Values estimated by a neural network for materials that may not exist

Compound; Space group; Theory; Resistivity at 300 K [μΩ cm]
tetragonal Mg₆GeSb; P4/nmm; ML-r2SCAN meta-GGA; 18.5
hexagonal VCr₂S₄; P6₃/mcm; ML-DFT (PBEsol); 116
Ba3TaO; Pm-3m; ML-PBEsol+SOC; 62
K3Rh2; P42/mnm; ML-r2SCAN meta-GGA; 40.2
Si6Ni7Al16; Fmmm; ML-r2SCAN meta-GGA; 22.8
YRhGe3; I4mm; ML-r2SCAN meta-GGA; 31.9
trigonal Ga₂ZnY₆; P-3m1; ML-PBEsol+SOC; 129
trigonal Be₄Ni₅Ge₂; P-3m1; ML-r2SCAN meta-GGA; 14.3